Estimated by a model fitted to DFT

1. m-ZrO2, complex of Al substituting for Zr and a N atom at an interstitial site: ML-HSE06 binding energy at E_F = the conduction band's bottom -0.02 eV